Surrogate-model predictions

| Formula | Theory | Remark | Work of separation [J/m²] |
|---|---|---|---|
| TiO2(110) [P42/mnm]/monoclinic NdCuS2(001) junction | surrogate r²SCAN+rVV10 | - | 0.8 |
| cubic NiMnSb(110)/C15 PrMg2(100) junction | surrogate r²SCAN+rVV10 | - | 2.3 |
| P21/m NbSe3(001) on Cmcm BaPd(010) | surrogate r²SCAN+rVV10 | - | 1.3 |
| Pmmn Cu3Ge(100) on P42/mnm MnO2(110) | surrogate r²SCAN+rVV10 | this method failed a lab check: work of separation | 1.6 |
| hexagonal FeSn(10-10)/fcc Pt(100) junction | surrogate r²SCAN+rVV10 | - | 3.6 |
| cubic YPt3(110)/B2 PrMg(110) junction | surrogate r²SCAN+rVV10 | - | 4.2 |
| Y-terminated aluminium diboride-type YB2(0001)–Mo(110) interface | surrogate r²SCAN+rVV10 | this method has passed no lab check, and failed one on pairs that react | 3.2 |
| wolframite-type MgWO4(010)–Be(0001) interface | surrogate r²SCAN+rVV10 | this method failed a lab check: a work of adhesion's change between two substrates | 0.5 |